Estimated by a model fitted to DFT

Te atom at an interstitial site [-2] in GeO2 (rutile) was studied in estimated HSE06, where its activation energy for migration equals 1.21 eV.
Interstitial W diffusion in SnO (P4/nmm) (tetragonal, charge +1) was studied in ML-r2SCAN, where its migration enthalpy equals 1 eV.
Within surrogate r2SCAN, Cl on the Si site paired with a Si vacancy with charge +1 in 4H-SiC is found to have a migration barrier of 5.53 eV.
Within ML-r2SCAN, the -5 state of the Y_Hf–V_Hf complex in HfO2 (monoclinic) is found to have a migration barrier of 2.69 eV.
Within ML-predicted r2SCAN, P(i) with charge +3 in Cu2O (Pn-3m) (cuprite) is found to have a kinetic barrier to long-range diffusion of 1.18 eV.
Within ML-r2SCAN, Ru atom at an interstitial site carrying total charge 0 in MoS2 (bulk 2H) is found to have a hopping barrier for long-range diffusion of 1.31 eV.
Within surrogate r2SCAN, the C_Ru-V_Ru pair in Ru (P63/mmc) (hcp) is found to have a diffusion barrier of 1.56 eV.
Within ML-estimated HSE06, migration of interstitial titanium in AlN (P63mc) (wurtzite, charge 0) is found to have a migration enthalpy of 2.1 eV.
Pd interstitial with charge +1 in ZnS (F-43m) (zinc-blende) was studied in estimated r2SCAN, where its kinetic barrier to long-range diffusion equals 0.37 eV.
Within surrogate r2SCAN, Ru migration by the interstitial mechanism in GaN (P63mc) (wurtzite, charge +3) is found to have a hopping barrier for long-range diffusion of 1.98 eV.
Within surrogate r2SCAN, the I interstitial carrying total charge +1 in ZrO2 (tetragonal) is found to have a migration barrier of 1.14 eV.
Within ML-estimated hybrid DFT (HSE06), vanadium interstitial migration in AsGa (q=+3) is found to have a migration barrier of 1.36 eV.
Ge interstitial carrying total charge +4 in zircon, ZrSiO4 was studied in estimated HSE06, where its rate-limiting migration barrier equals 1.07 eV.
Within estimated HSE06, the 0 state of diffusing Cr interstitials in silicon is found to have a diffusion barrier of 0.97 eV.
Within surrogate HSE06, interstitial Si diffusion in Ga2O3 (C2/m) (β-phase, charge +2) is found to have an activation energy for migration of 1 eV.
The interstitial Cr atom with charge +1 in SiO2 (α-quartz) was studied in surrogate r2SCAN, where its long-range migration barrier equals 0.34 eV.
The +2 state of C_O with a neighbouring V_O in Al2O3 (corundum) was studied in estimated r2SCAN, where its hopping barrier for long-range diffusion equals 2.58 eV.
Migration of interstitial manganese in GaP (F-43m) (zinc-blende, charge +2) was studied in ML-predicted r2SCAN, where its migration energy equals 0.85 eV.
Mo_B with a neighbouring V_B, q = 0 in BAs (zinc-blende) was studied in ML-estimated r2SCAN, where its hopping barrier for long-range diffusion equals 4 eV.
Cd_Ge bound to a nearest-neighbour Ge vacancy [-1] in germanium was studied in estimated r2SCAN, where its migration barrier equals 1 eV.
Pt(i) carrying total charge +2 in rhombohedral LaAlO3 was studied in surrogate r2SCAN, where its energy barrier for diffusion (excluding formation) equals 2.47 eV.
Within surrogate HSE06, the -3 state of Na_Be–V_Be pair in BeO (wurtzite) is found to have an energy barrier for diffusion (excluding formation) of 2.18 eV.
Mg substituting C and migrating via a C vacancy carrying total charge -4 in C (Fd-3m) (diamond-cubic) was studied in ML-r2SCAN, where its activation energy for migration equals 6.91 eV.
Vacancy-assisted Ge on Zr sites (with V_Zr) in ZrN (Fm-3m) (rock-salt) was studied in ML-r2SCAN, where its kinetic barrier to long-range diffusion equals 3.19 eV.